Rough figures, taken from calculations and perturbed at random

## polar orthorhombic hafnia (No. 29), interstitial O (O_i)
approximate DFT-HSE06 results
(0/2-) defect level above the top of the valence band: 2.24 eV